Rough figures, taken from calculations and perturbed at random.

For the binding energy (positive if they attract) (Mn_Ga(+1) + Be_i(+2) → Mn_Ga–Be_i(+3)) for a Mn_Ga-Beᵢ pair in GaN (gallium nitride), the approximate HSE06 value is about 0.0 eV.
For the binding energy (positive if they attract) (Mn_Ga(+1) + P_N(0) → Mn_Ga–P_N(+1)) for a Mn_Ga-P_N pair in GaN (gallium nitride), the approximate HSE06 value is 0.96 eV.
Method: approximate r2SCAN; property: binding energy (positive if they attract) (Ge_Si(0) + C_i(+2) → Ge_Si–C_i(+2)); structure: Ge on Si's site next to interstitial C in 4H-SiC (P63mc); value: 0.08 eV.
With exchange and correlation described by approximate HSE06, the binding energy (positive if they attract) (Fermi level at the host's own trapped hole's level) for an Al_In-W_In pair in cubic In₂O₃ is 0.20 eV.
This section concerns a Ga_Si-Naᵢ pair in quartz (SiO₂) (P3₂21), whose binding energy (positive if they attract) (Ga_Si(0) + Na_i(+1) → Ga_Si–Na_i(+1)) in approximate r2SCAN is 0.49 eV.
The approximate r2SCAN data give the binding energy (positive if they attract) (C_O(-1) + C_O(-1) → C_O–C_O(-2)) for a C_O-C_O pair in ferroelectric orthorhombic HfO₂ (remark: a level of C_O–C_O may be missing) as 2.90 eV.
Method: approximate HSE06; property: binding energy (positive if they attract) (Fermi level at the host's own trapped hole's level); structure: a N_O-Zn_Ga pair in monoclinic Ga₂O₃ (remark: N_O–Zn_Ga(+6) is lower with its parts further apart; N_O–Zn_Ga(+6) may not be converged); value: 1.46 eV.
For a system consisting of a N_O-Sn_In pair in InGaZnO₄ (indium gallium zinc oxide) (P2/m, ordered alloy), the approximate HSE06 binding energy (positive if they attract) (Fermi level at the conduction band's bottom) is about 0.14 eV.
For a F_O-Zr_Hf pair in baddeleyite-type HfO₂, the approximate PBE0 binding energy (positive if they attract) (F_O(+1) + Zr_Hf(0) → F_O–Zr_Hf(+1)) is 0.1 eV.
Q: What is the approximate PBE0 binding energy (positive if they attract) (W_Hf(0) + Y_Hf(-1) → W_Hf–Y_Hf(-1)) for W on Hf's site next to Y on Hf's site in monoclinic HfO2 (P21/c)? A: about 0.15 eV.
If approximate HSE06 is used for Mg on Ga's site next to N on O's site in β-Ga2O3 (C2/m), the resulting binding energy (positive if they attract) (Mg_Ga(-1) + N_O(0) → Mg_Ga–N_O(-1)) is 0.0 eV.
For a F_O-Sc_Hf pair in o-HfO₂ (Pca2₁), the binding energy (positive if they attract) (F_O(+1) + Sc_Hf(0) → F_O–Sc_Hf(+1)) at the approximate HSE06 level of theory is about 0.44 eV.
For a Cl_S-F_S pair in molybdenite (MoS₂) (P6₃/mmc), approximate HSE06 gives the binding energy (positive if they attract) (Fermi level at the conduction band's bottom) as 0.26 eV.
Based on approximate r2SCAN, the binding energy (positive if they attract) (N_O(0) + N_O(0) → N_O–N_O(0)) for N on O's site next to N on O's site in rutile GeO2 (P42/mnm) is estimated at -0.2 eV.
Based on approximate r2SCAN, the binding energy (positive if they attract) (C_Ga(+1) + N_i(+1) → C_Ga–N_i(+2)) for C on Ga's site next to interstitial N in wurtzite GaN (P63mc) is estimated at 1.1 eV.
